Estimates for ideal, clean interfaces

Cmcm TiSi2(021) on Pm-3m TmMg(110)
functional: estimated r²SCAN+rVV10
work of separation: 2.83 J/m^2

C2/c Cu6Sn5(100) on Pnma Ca2Si(011)
functional: estimated r²SCAN+rVV10
remark: this method failed a lab check: work of separation
work of separation: 1.94 J/m^2

TiW(100) [bcc (100)] on an As(0001) substrate
functional: estimated r²SCAN+rVV10
work of separation: 2.82 J/m^2

TbN(100) on a NaAlF4(010) substrate
functional: estimated r²SCAN+rVV10
work of separation: 0.69 J/m^2

Sr3SnO(110) on a Lu2O3(110) substrate
functional: estimated r²SCAN+rVV10
remark: this method failed a lab check: work of separation
work of separation: 1.18 J/m^2

YB2(11-20) on a ScF3(110) substrate
functional: estimated r²SCAN+rVV10
remark: this method failed a lab check: work of separation
work of separation: 1.73 J/m^2

WC(10-10) on a NdSe2(100) substrate
functional: estimated r²SCAN+rVV10
remark: this method failed a lab check: work of separation
work of separation: 1.53 J/m^2

Pm-3m PrMg(100) on Cmcm BaCu4S3(010)
functional: estimated r²SCAN+rVV10
remark: this method failed a lab check: work of separation
work of separation: 1.39 J/m^2

ScNiBi(110) on a GaP(110) substrate
functional: estimated r²SCAN+rVV10
work of separation: 1.42 J/m^2

ScNi2(111) on a Ge4As2Te7(0001) substrate
functional: estimated r²SCAN+rVV10
remark: this method failed a lab check: work of separation
work of separation: 2.36 J/m^2

tetragonal MoO2(101) on a Pt2B(0001) substrate
functional: estimated r²SCAN+rVV10
work of separation: 2.49 J/m^2

Pt(100) on a Ba5Sb4(100) substrate
functional: estimated r²SCAN+rVV10
remark: this method failed a lab check: work of separation
work of separation: 3.12 J/m^2